1. Ag(100) contact to 1L ZrSe2: ML-r²SCAN+rVV10 work of separation without relaxation 0.85 J/m2
2. TaC(100) contact to 1L ZrNCl: ML-r²SCAN+rVV10 work of separation without relaxation 0.70 J/m2
3. monolayer WSe2 on Ni(100): ML-r²SCAN+rVV10 work of separation without relaxation 1.25 J/m2
4. NbSe2 contact to 1L WSSe (Se side down): ML-r²SCAN+rVV10 work of separation without relaxation 0.32 J/m2
5. IrTe2 contact to 1L PtSe2: ML-r²SCAN+rVV10 work of separation without relaxation 0.38 J/m2
6. monolayer arsenene on Fe(100): ML-r²SCAN+rVV10 work of separation without relaxation 2.80 J/m2
7. NbC(100) contact to 1L PdS2: ML-r²SCAN+rVV10 work of separation without relaxation 0.99 J/m2
8. Sn(100) contact to 1L WSSe (S side down): ML-r²SCAN+rVV10 work of separation without relaxation 0.39 J/m2
9. Sb(01-12) contact to 1L Bi2Se3: ML-r²SCAN+rVV10 work of separation without relaxation 0.34 J/m2
10. Au(110) contact to 1L SnSe: ML-r²SCAN+rVV10 work of separation without relaxation 1.10 J/m2
11. Al(110) contact to 1L WSSe (S side down): ML-r²SCAN+rVV10 work of separation without relaxation 0.59 J/m2
12. Ga(010) contact to 1L α-In2Se3 (tetrahedral In down): ML-r²SCAN+rVV10 work of separation without relaxation 0.47 J/m2